A fitted model's guesses for materials that may not exist:

With ML-r2SCAN+U, we obtain for cubic perovskite CsVF3 a predicted band gap of 3.51 eV.

With ML-DFT (r2SCAN), we obtain for a neutral S vacancy in Mg2HgS3 (Fdd2) (S-rich) a formation enthalpy of 2.37 eV.